| Crystal | Symmetry | Case | Method | Remark | Result |
|---|---|---|---|---|---|
| K2Ga3Ge2SeS8 | Pc | - | ML-r2SCAN+rVV10 | without LO-TO splitting | highest zone-center phonon frequency 421 cm-1 |
| MgSn2O3 | Pnma | F_{O}, optimal growth conditions for forming the defect | ML-r2SCAN with HSE06 band edges | further charges may be stable | formation energy with Fermi level in mid gap 0.75 eV |
| Al6Zn2GeSb4P2 | P-1 | Co_{Zn} | ML-DD-RSH-CAM | further charges may be stable | transition level above valence band (0/-1) 0.85 eV |
| Cu3Au (111) deposited on SrHfO3 (001) (orthorhombic perovskite structure) | - | - | ML-r2SCAN+rVV10 | this method failed a lab check | work of separation 1.11 J/m² |
| amorphous Zr0.8Ba0.2Se1.8 on 4H-SiC | - | - | ML-r2SCAN with hybrid band edges | a learned potential made the glass; this method failed a lab check | electron barrier 0.17 eV |
| K4LiCa2I4Cl5 | P-3m1 | (01-11) face, from the bulk band edges | ML-HSE06 | - | ionization energy 6.37 eV |
| Sr-doped Ti at 500 K | - | - | ML-r2SCAN | - | free energy of segregation to grain boundaries -0.50 eV |
| CaWO4 | I41/a | S on O's site | ML-r2SCAN with HSE06 band edges | further charges may be stable | transition level above valence band (+1/0) 1.54 eV |
| monolayer PbI2 on RuAl(110) | - | - | ML-r2SCAN+rVV10 with HSE06 band edges | this method failed a lab check | electron barrier 0.72 eV |
| SiC (110) (F-43m)/BaAu2O4 (100) | - | - | ML-r2SCAN+rVV10 | this method failed a lab check | work of separation 3.80 J/m² |
| BaGa | Cmcm | (010) face | an ML model of the study of adsorption in HSE06+D4 (starting from r2SCAN's structures) | - | adsorption energy of CO by HSE06+D4 -1.21 eV |
| AgGaGeO4 | I-4 | (100) surface, from the bulk band edges | ML-HSE06 | - | ionization energy 8.67 eV |
| Sb4O7 | P-1 | (110) face | ML-r2SCAN | - | surface energy 0.33 J/m2 |
| AlSi3Ni6H2 | P4mm | - | ML-r2SCAN | without LO-TO splitting | highest zone-center phonon frequency 995 cm-1 |
| K2ZnP | R-3m | - | ML-HSEsol | - | static dielectric constant 7.5 |
| V8Cr12In3Ga3N8 | P3m1 | - | ML-r2SCAN | - | bulk modulus 142 GPa |
| RbPF6 | C222 | (010) surface, from the bulk band edges | ML-r2SCAN | - | ionization energy 9.27 eV |
| a-ZrO2 with a LaY overlayer | - | - | ML-r2SCAN | a learned potential made the glass; this method failed a lab check | effective work function 3.60 eV |
| amorphous Si55Mg41Ta4 oxide | - | - | ML-r2SCAN | a learned potential made the glass | formation energy -2.92 eV/atom |
| CoAl (110) deposited on TiO2 (110) (brookite structure) | - | - | ML-r2SCAN+rVV10 with HSE06 band edges | - | electron barrier 0.35 eV |
| double perovskite Cs2AgScBr6 | - | - | ML-r2SCAN+rVV10 | - | formation energy -1.76 eV/atom |
| Gd2RuGa2 | C2/m | - | ML-r2SCAN | - | plasma frequency 2.59 eV |
| a-Ti0.68La0.26Ga0.06O1.84 | - | - | ML-r2SCAN with HSE06's shift | a learned potential made the glass; this method failed a lab check | predicted Tauc gap 4.26 eV |
| Sc9Zn6Pt10Au5 | P2/m | - | ML-HSE06 | - | predicted band gap 0.00 eV |